These calculated values have been blurred a little, so none is exact.

Turning to a tellurium–hydrogen defect pair (Te_{Si}–Hᵢ) in diamond cubic elemental silicon (Fd3̄m), the approximate hybrid DFT (HSE06) pair binding energy (> 0 is attractive) for neutral pair from neutral constituents amounts to about 2.41 eV.
The approximate hybrid DFT (HSE06) functional places the pair binding energy (> 0 is attractive) for neutral pair from neutral constituents for a germanium–vacancy defect pair (GeY–VY) in C-type yttrium(III) oxide (remark: the host may rearrange around Ge_Y–v_Y(0)) at 3.81 eV.
Within the approximate hybrid DFT (HSE06) approximation, the pair binding energy (> 0 is attractive) for neutral pair from neutral constituents for a fluorine–fluorine defect pair (Fᵢ–Fᵢ) in alpha-quartz silicon(IV) oxide (P3₂21) (remark: the host may rearrange around F_i–F_i(0); F_i can rearrange into a lower defect) takes the value about 1.73 eV.
Approximate hybrid DFT (HSE06) | a phosphorus–vacancy defect pair (PSi–VGe) in zinc blende Si₀.₅Ge₀.₅ (F4̄3m, an ordered alloy) (remark: P_Si–v_Ge(0) can rearrange into a lower defect; P_Si(+1) can rearrange into a lower defect; v_Ge(0) can rearrange into a lower defect) | pair binding energy (> 0 is attractive) for neutral pair from neutral constituents | 2.41 eV
In this work, the pair binding energy (> 0 is attractive) for neutral pair from neutral constituents for Sr on Hf's site next to Sr on Hf's site in monoclinic HfO2 (P21/c) (remark: the host may rearrange around Sr_Hf–Sr_Hf(0); the host may rearrange around Sr_Hf(0)) at the approximate hybrid DFT (HSE06) level is 1.20 eV.
Note on C on N's site next to a vacancy of N in beta-Si3N4 (P63/m): pair binding energy (> 0 is attractive) for neutral pair from neutral constituents with approximate hybrid DFT (HSE06) is about 2.21 eV.
Entry for vanadium (V, which isn't a vacancy) on Si's site next to interstitial F in 4H-SiC (P63mc): approximate hybrid DFT (HSE06) pair binding energy (> 0 is attractive) for neutral pair from neutral constituents = about 2.08 eV.
When an aluminum–gallium defect pair (AlSi–GaSi) in alpha-quartz silicon(IV) oxide is treated with approximate hybrid DFT (HSE06), the pair binding energy (> 0 is attractive) for neutral pair from neutral constituents is about 0.46 eV.
The approximate hybrid DFT (HSE06) data give the pair binding energy (> 0 is attractive) for neutral pair from neutral constituents for a sulfur-vacancy complex (SSi–VSi) in diamond cubic elemental silicon (Fd3̄m) as 2.65 eV.
We consider a zinc–hydrogen defect pair (Zn_{Ga}–Hᵢ) in CuAu-I ordered In₀.₅Ga₀.₅As (an ordered alloy), for which the approximate hybrid DFT (HSE06) pair binding energy (> 0 is attractive) for neutral pair from neutral constituents is about 1.35 eV.
With exchange and correlation described by approximate hybrid DFT (HSE06), the pair binding energy (> 0 is attractive) for neutral pair from neutral constituents for a carbon–lanthanum defect pair (CO–LaAl) in sapphire (aluminium oxide) is 1.2 eV.
